Estimates for ideal, clean interfaces

Crystal  Functional  Work of separation [J/m²]
InS (101) [Pnnm]/ZrO2 (111) [Fm-3m]  ML-estimated r2SCAN+rVV10  0.7
Im-3m V(110) on Im-3m Li(100)  ML-estimated r2SCAN+rVV10  2